At the ML-r2SCAN with HSE06 band edges level, the Li<sub>i</sub> defect in Cu2 Li1 S4 V1 (#111) (in the growth that favours it most) (remark: further charges may be stable) shows a defect formation energy at mid-gap of 0.47 eV.